| compound | method | remark | electron barrier [eV] |
|---|---|---|---|
| amorphous Si0.6Ga0.4O1.8 on monolayer WSe2 | ML-r2SCAN with hybrid band edges | a learned potential made the glass; this method failed a lab check | 0.69 |
| 4H-SiC–amorphous Al0.8Si0.2N1.07 interface | ML-r2SCAN with hybrid band edges | a learned potential made the glass; this method failed a lab check | 0.59 |
| amorphous Ta0.9Zr0.1O2.45 on monolayer WSe2 | ML-r2SCAN with hybrid band edges | a learned potential made the glass; this method failed a lab check | 0.29 |
| amorphous Al0.7Zr0.3O1.65 on In2AsP | ML-r2SCAN with hybrid band edges | a learned potential made the glass; this method failed a lab check | 3.14 |
| SiGe3–amorphous Si0.6Ti0.4O2 interface | ML-r2SCAN with hybrid band edges | a learned potential made the glass; this method failed a lab check | 1.78 |
| 4H-SiC–amorphous Tb0.7Sn0.3O1.65 interface | ML-r2SCAN with hybrid band edges | a learned potential made the glass; this method failed a lab check; 4f levels left out | -0.68 |
| GaSb–amorphous Sc0.7Zr0.3O1.65 interface | ML-r2SCAN with hybrid band edges | a learned potential made the glass; this method failed a lab check | 2.09 |
| SiGe–amorphous Lu0.6Zn0.4O1.6 interface | ML-r2SCAN with hybrid band edges | a learned potential made the glass; this method failed a lab check | 1.24 |